ML-r2SCAN+rVV10 predicts that cubic CaPr3Te4 (Pm-3m) has an imaginary dielectric function ε_2 (interband only) at 1.5 eV of 1.69.
ML-r2SCAN predicts that monoclinic Fe2Sn36Pt21Rh3 (P2/m) has an imaginary dielectric function ε_2 (interband only) at 1.5 eV of 24.5.
ML-r2SCAN predicts that cubic CoPd6Ba (Fm-3m) has an imaginary dielectric function ε_2 (interband only) at 1.5 eV of 24.0.
ML-r2SCAN gives Zn3AgAu2 (P-3m1) an imaginary dielectric function ε_2 (interband only) at 1.5 eV of 6.21.
ML-r2SCAN gives hexagonal TmPtPd (P-62m) an imaginary dielectric function ε_2 (interband only) at 1.5 eV of 23.1.
ML-r2SCAN predicts that CaYNi4In2 (Pmm2) has an imaginary dielectric function ε_2 (interband only) at 1.5 eV of 21.9.
ML-r2SCAN predicts that tetragonal SmRh2Si2 (P4/nmm) has an imaginary dielectric function ε_2 (interband only) at 1.5 eV of 20.8.
ML-r2SCAN gives trigonal Sc8FePd2 (P3m1) an imaginary dielectric function ε_2 (interband only) at 1.5 eV of 22.1.
ML-r2SCAN predicts that tetragonal Zn2Ga3Pt5 (P4/mmm) has an imaginary dielectric function ε_2 (interband only) at 1.5 eV of 14.9.
ML-r2SCAN gives hexagonal DyIn4Sn (P-6m2) an imaginary dielectric function ε_2 (interband only) at 1.5 eV of 41.9.
ML-r2SCAN predicts that tetragonal Si2Pt3Cu4Sn (P-4m2) has an imaginary dielectric function ε_2 (interband only) at 1.5 eV of 20.1.
ML-r2SCAN predicts that hexagonal CaPd3Cu2 (P6/mmm) has an imaginary dielectric function ε_2 (interband only) at 1.5 eV of 30.9.
ML-r2SCAN+rVV10 predicts that cubic Ca12Co4N3Te (Im-3m) has an imaginary dielectric function ε_2 (interband only) at 1.5 eV of 8.3.
ML-r2SCAN gives tetragonal MgZrRhZn (P4mm) an imaginary dielectric function ε_2 (interband only) at 1.5 eV of 25.2.
ML-r2SCAN predicts that hexagonal EuAu4In6 (P-6m2) has an imaginary dielectric function ε_2 (interband only) at 1.5 eV of 32.5.
ML-r2SCAN gives monoclinic LaZnB12Ru4 (Cc) an imaginary dielectric function ε_2 (interband only) at 1.5 eV of 18.8.
ML-r2SCAN predicts that tetragonal Se2Rh4Pt2B (I4/mmm) has an imaginary dielectric function ε_2 (interband only) at 1.5 eV of 31.7.
ML-r2SCAN predicts that orthorhombic Ir3Zn2Ge (Cmmm) has an imaginary dielectric function ε_2 (interband only) at 1.5 eV of 15.5.
ML-r2SCAN predicts that AuRhAl4Ge2 (P4/mmm) has an imaginary dielectric function ε_2 (interband only) at 1.5 eV of 25.7.
ML-r2SCAN predicts that orthorhombic Sc3Pd5 (Cmcm) has an imaginary dielectric function ε_2 (interband only) at 1.5 eV of 19.5.
ML-r2SCAN gives monoclinic Mg8Ti2Rh (C2/m) an imaginary dielectric function ε_2 (interband only) at 1.5 eV of 31.1.
ML-r2SCAN gives monoclinic YbSiO3 (C2/c) an imaginary dielectric function ε_2 (interband only) at 1.5 eV of 0.67.
ML-r2SCAN predicts that tetragonal Al8Zn14GaFe4Cu49 (P4mm) has an imaginary dielectric function ε_2 (interband only) at 1.5 eV of 19.1.
ML-r2SCAN gives LaLu3In2O (P63/mmc) an imaginary dielectric function ε_2 (interband only) at 1.5 eV of 23.6.